README: all listed values are machine-learned estimates of what the stated method would give and should not be cited as calculations or measurements. Some random noise has been added.

The entry for Ir(001) bonded to ReO3(110) (rhenium trioxide structure) with 0.38 ML of O in between (remark: not checked against measurements) records the surrogate r2SCAN work of separation (relaxed separated slabs minus the joined interface, per unit area, with the impurity on its preferred side) as about 1.2 J/m².
With the surrogate HSE06 functional, the pair binding energy for an extra vanadium atom between lattice sites as a nearest neighbour of the Pt-on-Ge substitution in SiGe (F-43m) (remark: all defects neutral) works out to 1.6 eV.
Going by surrogate r2SCAN+rVV10, the relaxed work of separation for a layer of Al(001) on a substrate of β-gallia-type Ga2O3(010) with 8.0e14 atoms/cm² of Cl sandwiched between them (remark: this method failed a lab check: a work of adhesion's change between two substrates) should be about 1.3 J/m².
Result for interstitial Na at an interface site in the amorphous La2O3/Ge(001) stack (remark: an idealized interface; a learned potential made the glass), surrogate r2SCAN level, bulk-to-interface segregation energy: -2.1 eV.
For substitutional Na on the Al site as a nearest neighbour of an extra vanadium atom between lattice sites in θ-Al2O3, the neutral-pair binding energy expected from surrogate HSE06 is 8.6 eV.
